# Neural-network predictions

amorphous Sr0.42Si0.32Ti0.14Y0.12O1.52
functional: an ML model of a learned potential
mass density: 3.90 g cm⁻³

amorphous La0.41Si0.35Al0.24OxNy (N/(N+O) = 0.16)
functional: an ML model of a learned potential
mass density: 4.48 g cm⁻³

amorphous Si0.8Sr0.15Y0.05O1.825
functional: an ML model of a learned potential
mass density: 2.70 g cm⁻³

amorphous Ge11As15Te74
functional: an ML model of a learned potential
mass density: 5.43 g cm⁻³

amorphous Mg61Al30As9 oxide
functional: an ML model of a learned potential
mass density: 3.05 g cm⁻³

amorphous Ti0.43Si0.38Al0.1La0.09O1.905
functional: an ML model of a learned potential
mass density: 3.45 g cm⁻³

amorphous Si40Te60
functional: an ML model of a learned potential
mass density: 4.13 g cm⁻³

amorphous Ga14Ge12Se13Te61
functional: an ML model of a learned potential
mass density: 5.22 g cm⁻³